Values estimated by a neural network for materials that may not exist.

## CoF3 in R-3c, Co self-interstitial, growth conditions giving the lowest defect formation energy
ML-r2SCAN with HSE06 band edges results
remark: further charges may be stable
formation energy E_f of the defect with charge -1 for a Fermi level at the top of the valence band: 7.37 eV

## CuCd2GaTe4 in I-42m, Cd self-interstitial, growth conditions giving the lowest defect formation energy
ML-r2SCAN with HSE06 band edges results
remark: further charges may be stable
formation energy E_f of the defect with charge -1 for a Fermi level at the top of the valence band: 3.86 eV

## CdGa4As4S in R3m, In atom occupying a Cd lattice site, growth conditions giving the lowest defect formation energy
ML-r2SCAN with HSE06 band edges results
remark: further charges may be stable
formation energy E_f of the defect with charge -1 for a Fermi level at the top of the valence band: 2.56 eV

## Lu3AlAs4 in P-43m, O atom occupying an As lattice site, growth conditions giving the lowest defect formation energy
ML-r2SCAN with HSE06 band edges results
remark: further charges may be stable
formation energy E_f of the defect with charge -1 for a Fermi level at the top of the valence band: 3.71 eV

## SrCO3 in Pmmn, Sr vacancy defect, growth conditions giving the lowest defect formation energy
ML-r2SCAN with HSE06 band edges results
remark: further charges may be stable
formation energy E_f of the defect with charge -1 for a Fermi level at the top of the valence band: 4.10 eV

## Co2Ge3S3 in R-3, F atom occupying a S lattice site, growth conditions giving the lowest defect formation energy
ML-r2SCAN with HSE06 band edges results
remark: further charges may be stable
formation energy E_f of the defect with charge -1 for a Fermi level at the top of the valence band: 2.99 eV

## Tm7P3S6 in I-42d, P self-interstitial, growth conditions giving the lowest defect formation energy
ML-r2SCAN with HSE06 band edges results
remark: further charges may be stable
formation energy E_f of the defect with charge -1 for a Fermi level at the top of the valence band: 3.76 eV

## LaCuO2 in R-3m, Mn on Cu's site, in the growth that favours it most
ML-r2SCAN with HSE06 band edges results
remark: further charges may be stable
formation energy E_f of the defect with charge -1 for a Fermi level at the top of the valence band: 5.60 eV

## HgS in P3_221, F atom occupying a S lattice site, growth conditions giving the lowest defect formation energy
ML-r2SCAN+rVV10 with HSE06 band edges results
remark: further charges may be stable
formation energy E_f of the defect with charge -1 for a Fermi level at the top of the valence band: 2.53 eV

## Cu2ZnGeS4 in I-42m, Al atom occupying a Zn lattice site, growth conditions giving the lowest defect formation energy
ML-r2SCAN with HSE06 band edges results
remark: further charges may be stable
formation energy E_f of the defect with charge -1 for a Fermi level at the top of the valence band: 3.11 eV

## PbHf2O5 in Pmmn, Pb vacancy defect, growth conditions giving the lowest defect formation energy
ML-r2SCAN with HSE06 band edges results
remark: further charges may be stable
formation energy E_f of the defect with charge -1 for a Fermi level at the top of the valence band: 3.35 eV

## Sr5P8 in C2/m, O atom occupying a P lattice site, growth conditions giving the lowest defect formation energy
ML-r2SCAN+rVV10 with HSE06 band edges results
remark: further charges may be stable
formation energy E_f of the defect with charge -1 for a Fermi level at the top of the valence band: 3.08 eV

## Ag2BeSnSe4 in I-42m, Co atom occupying a Se lattice site, growth conditions giving the lowest defect formation energy
ML-r2SCAN+rVV10 with HSE06 band edges results
remark: further charges may be stable
formation energy E_f of the defect with charge -1 for a Fermi level at the top of the valence band: 2.46 eV

## Sn3WO6 in R3, W-on-Sn antisite defect, growth conditions giving the lowest defect formation energy
ML-r2SCAN with HSE06 band edges results
remark: further charges may be stable
formation energy E_f of the defect with charge -1 for a Fermi level at the top of the valence band: 5.35 eV

## ZnSe2 in Pa-3, N atom occupying a Se lattice site, growth conditions giving the lowest defect formation energy
ML-r2SCAN+rVV10 with HSE06 band edges results
remark: further charges may be stable
formation energy E_f of the defect with charge -1 for a Fermi level at the top of the valence band: 3.69 eV

## YPSe3S in P-1, Cl atom occupying a S lattice site, growth conditions giving the lowest defect formation energy
ML-r2SCAN+rVV10 with HSE06 band edges results
remark: further charges may be stable
formation energy E_f of the defect with charge -1 for a Fermi level at the top of the valence band: 2.48 eV

## MgHgSi2P4 in I-4, Tb atom occupying a Hg lattice site, growth conditions giving the lowest defect formation energy
ML-r2SCAN with HSE06 band edges results
remark: further charges may be stable
formation energy E_f of the defect with charge -1 for a Fermi level at the top of the valence band: 4.70 eV

## GaKO2 in R-3m, F atom occupying an O lattice site, growth conditions giving the lowest defect formation energy
ML-r2SCAN with HSE06 band edges results
remark: further charges may be stable
formation energy E_f of the defect with charge -1 for a Fermi level at the top of the valence band: 6.83 eV

## BeZn4Te4S in Imm2, Te vacancy defect, growth conditions giving the lowest defect formation energy
ML-r2SCAN+rVV10 with HSE06 band edges results
remark: further charges may be stable
formation energy E_f of the defect with charge -1 for a Fermi level at the top of the valence band: 3.87 eV

## BaAs2O6 in C2/c, Y atom occupying a Ba lattice site, growth conditions giving the lowest defect formation energy
ML-r2SCAN with HSE06 band edges results
remark: further charges may be stable
formation energy E_f of the defect with charge -1 for a Fermi level at the top of the valence band: 5.71 eV

## kesterite AgCuZnSnSe4, Cu-on-Zn antisite defect, growth conditions giving the lowest defect formation energy
ML-r2SCAN+rVV10 with HSE06 band edges results
remark: further charges may be stable
formation energy E_f of the defect with charge -1 for a Fermi level at the top of the valence band: 0.62 eV

## Ba2TiS4 in P21/m, interstitial Ti, in the growth that favours it most
ML-r2SCAN+rVV10 with HSE06 band edges results
remark: further charges may be stable
formation energy E_f of the defect with charge -1 for a Fermi level at the top of the valence band: 5.94 eV

## ZnGa2Te4 in I-4, Ga self-interstitial, growth conditions giving the lowest defect formation energy
ML-r2SCAN+rVV10 with HSE06 band edges results
remark: further charges may be stable
formation energy E_f of the defect with charge -1 for a Fermi level at the top of the valence band: 4.21 eV

## LiNbO3 in R-3, Ru on Nb's site, in the growth that favours it most
ML-r2SCAN with HSE06 band edges results
remark: further charges may be stable
formation energy E_f of the defect with charge -1 for a Fermi level at the top of the valence band: 3.78 eV

## YCuSe2 in C2/m, H atom occupying a Se lattice site, growth conditions giving the lowest defect formation energy
ML-r2SCAN with HSE06 band edges results
remark: further charges may be stable
formation energy E_f of the defect with charge -1 for a Fermi level at the top of the valence band: 3.24 eV

## GeCr2O4 in Fd-3m, interstitial H, in the growth that favours it most
ML-r2SCAN with HSE06 band edges results
remark: further charges may be stable
formation energy E_f of the defect with charge -1 for a Fermi level at the top of the valence band: 3.82 eV

## Sr4O(SO3)S2 in Pm, H in an interstitial position, growth conditions giving the lowest defect formation energy
ML-r2SCAN with HSE06 band edges results
remark: further charges may be stable
formation energy E_f of the defect with charge -1 for a Fermi level at the top of the valence band: 3.62 eV

## GeB3 in P-4m2, interstitial H, in the growth that favours it most
ML-r2SCAN with HSE06 band edges results
remark: further charges may be stable
formation energy E_f of the defect with charge -1 for a Fermi level at the top of the valence band: 3.99 eV

## BaP10 in Cmc2_1, S atom occupying a P lattice site, growth conditions giving the lowest defect formation energy
ML-r2SCAN with HSE06 band edges results
remark: further charges may be stable
formation energy E_f of the defect with charge -1 for a Fermi level at the top of the valence band: 2.62 eV

## Cd3Se2S in Cc, Cl atom occupying a S lattice site, growth conditions giving the lowest defect formation energy
ML-r2SCAN+rVV10 with HSE06 band edges results
remark: further charges may be stable
formation energy E_f of the defect with charge -1 for a Fermi level at the top of the valence band: 3.39 eV

## La2Si2O7 in P-1, In on Si's site, in the growth that favours it most
ML-r2SCAN with HSE06 band edges results
remark: further charges may be stable
formation energy E_f of the defect with charge -1 for a Fermi level at the top of the valence band: 3.98 eV

## Ca3VN3 in Cmcm, H in an interstitial position, growth conditions giving the lowest defect formation energy
ML-r2SCAN with HSE06 band edges results
remark: further charges may be stable
formation energy E_f of the defect with charge -1 for a Fermi level at the top of the valence band: 2.54 eV